Estimates, from a fitted model

Columns: ML-estimated volume per atom [Å³/atom]; ML-estimated room-temperature thermal conductivity [W/(m K)]
CdH6C6BrPO3 | 12.77, 1.25
Cd4Nb2WO12 | 12.54, 1.24
Na2FeZnF7 | 12.59, 2.60
NiW3H8NCl | 10.04, 4.04
NbInRuO6 | 11.64, 4.13
Tl8Sb19S68Bi21Pb4 | 25.3, 0.57
KLi3SiO4 | 11.11, 2.05
YNa | 35.9, 43.9
HfH14C2SO5F4 | 9.43, 1.04
Ir3N8O8 | 14.62, 5.4
Cs2TcClO2F5 [Cmcm, #63] | 20.9, 0.70
Na2CoPHO3F4 | 11.55, 1.49
Rb3Ta3Ge2O13 [P-62m, #189] | 14.74, 1.68
Cs2Sr5Ga4N8 | 17.96, 2.12
SrSn(AsO4)2 | 14.20, 3.61
YLi4Cd | 22.2, 22.4
Lu0.24Yb0.76VO4 | 12.93, 4.05
Fe3As2O8 | 12.11, 3.32
Cs2CS3 | 32.5, 0.80
VH5Se2SO7 | 11.23, 1.21
Rb6Ho21Se34F | 28.6, 1.34
F3H2Si6 | 16.11, 6.0
Cs2Mo15Se19 | 23.1, 1.48
ZrSO4 [C2/c, #15] | 13.15, 4.16